Estimates, from a fitted model

ML-estimated band gap [eV]:
Li2In2GeO6, 4.15
Sr3ErNi2O9, 1.07
BZnClO2, 5.75
Ca2ZnO2Cu2S2, 2.75
CuIn0.91Sn0.09O2 [R-3m], 2.53
Ba1.812H2.618Cl0.01Br0.99, 3.07
Tl1.84Cu0.16TeS3 [Pnma], 1.38
CaAl4P4Se, 2.08